Surrogate-model predictions

compound  space group  system  functional  remark  result
wurtzite AlN  P63mc  Hf on Al's site next to Nb on Al's site  ML-predicted HSE06  shallow levels aren't counted  trap level Et − Ev (3+/2+) 2.28 eV
α-alumina  R3̄c  Si–Se complex (Si_Al–Se_O)  ML-estimated HSE06  -  binding energy for Se_O[0] + Si_Al[+] ⇌ (Se_O–Si_Al)[+] (positive means attraction) 0.3 eV
4H-silicon carbide  -  Si-vacancy-assisted migration of Si-site Hf, 2- charge state  ML-estimated r2SCAN  -  migration barrier 3.56 eV
wurtzite ZnO  P63mc  F on O's site next to interstitial N  ML-estimated HSE06  -  binding energy for Fermi level at the conduction band minimum (positive means attraction) 1.16 eV
ferroelectric orthorhombic hafnium oxide  -  Y–Na complex (Y_Hf–Na_Hf)  estimated HSE06  shallow levels aren't counted  trap depth Ec − Et (2-/4-) 4.25 eV
diamond cubic Si  Fd-3m  Pt on Si's site next to interstitial Cr  ML-HSE06  shallow levels aren't counted  trap level Et − Ev (+/0) 0.36 eV
baddeleyite (zirconia)  -  Zn–Ga complex (Zn_Zr–Ga_Zr)  ML-estimated HSE06  -  binding energy for Ga_Zr[0] + Zn_Zr[0] ⇌ (Ga_Zr–Zn_Zr)[0] (positive means attraction) 1.15 eV
monoclinic gallium oxide  -  O–Be complex (Oᵢ–Be_Ga)  ML-predicted HSE06  shallow levels aren't counted  trap level Et − Ev (-/3-) 3.87 eV
ordered Hf₀.₅Zr₀.₅O₂  Pc  Zn–K complex (Zn_Zr–K_Zr), an ordered alloy  ML-HSE06  -  binding energy for K_Zr[-] + Zn_Zr[-] ⇌ (K_Zr–Zn_Zr)[2-] (positive means attraction) 1.26 eV
α-quartz SiO2  P3221  Lu on Si's site next to interstitial F  ML-HSE06  -  binding energy for Lu_Si[-] + Fᵢ[-] ⇌ (Lu_Si–Fᵢ)[2-] (positive means attraction) -0.22 eV
TiO2  I41/amd  Hf migration by the interstitial mechanism, anatase, charge +2  ML-estimated r2SCAN  -  migration barrier 1.58 eV
gallium nitride (GaN)  -  Cu–Lu complex (Cuᵢ–Lu_Ga)  ML-HSE06  shallow levels aren't counted  trap level Et − Ev (+/-) 3.06 eV